{"compound": "AgYS2", "space_group": "P2/m", "system": "(001) face, from the bulk band edges", "method": "ML-r²SCAN", "valence band maximum below the vacuum level [eV]": 5.4}
{"compound": "La2O6Se", "space_group": "Ccce", "system": "(010) face, from the bulk band edges", "method": "ML-HSE06", "valence band maximum below the vacuum level [eV]": 7.7}